Q: What does ML-r²SCAN+rVV10 give for P4mm PbTiO3(100) on Im-3 IrSb3(110) (remark: this method failed a lab check)?
A: The ideal work of separation is 0.9 J/m².